Surrogate-model predictions

According to estimated HSE06, Cu on Si's site next to interstitial Co in diamond cubic Si (Fd-3m) (remark: shallow levels aren't counted) has an acceptor ionization energy (0/-1) of 0.75 eV. According to surrogate r²SCAN, As migration by the vacancy mechanism in NiSi2 (Fm-3m) (fluorite-type, on Ni's site, paired with a vacancy of Ni) has a migration barrier of 3.16 eV. At the ML-HSE06 level, a Ta-for-Hf substitution complexed with Cr at an interstitial site in monoclinic HfO2 (remark: shallow levels aren't counted) shows a trap level E_t − E_v (+4/+3) of 1.87 eV. According to ML-predicted HSE06, F on C's site next to O on C's site in 4H-SiC (P63mc) has a pair binding energy for F(C)[+1] + O(C)[+1] → (F(C)–O(C))[+2] (positive means attraction) of 0.57 eV. According to estimated HSE06, an Ag-for-Ga substitution complexed with a Hf-for-Ga substitution in zinc-blende GaAs (remark: shallow levels aren't counted) has an acceptor ionization energy (0/-1) of 0.3 eV. At the surrogate HSE06 level, a N-for-O substitution complexed with N at an interstitial site in anatase TiO2 (I41/amd, No. 141) shows a pair binding energy for Fermi level in the middle of the gap (positive means attraction) of 0.47 eV. According to ML-predicted HSE06, Al on Ga's site next to W on Ga's site in β-Ga2O3 (C2/m) has a pair binding energy for Fermi level at the conduction band minimum (positive means attraction) of -0.04 eV. According to surrogate HSE06, a F-for-Te substitution complexed with a vacancy on the Te sublattice in zinc-blende ZnTe (remark: shallow levels aren't counted) has a trap level E_t − E_v (+3/+1) of 0.73 eV. At the ML-HSE06 level, Ge(i) migration in zinc-blende GaP (q=+4) shows a migration barrier of 1.95 eV. According to ML-estimated HSE06, an Ag-for-Si substitution complexed with a Sn-for-Si substitution in quartz (SiO2) (P3221, No. 154) (remark: shallow levels aren't counted) has a trap depth E_c − E_t (-1/-2) of 4.36 eV. At the ML-HSE06 level, vacancy-mediated Sr diffusion on the Ga sublattice in zinc-blende GaSb (q=+2) shows a migration barrier of 1.98 eV. According to ML-estimated HSE06, Re(i) migration in wurtzite GaN (q=+3) has a migration barrier of 1.6 eV.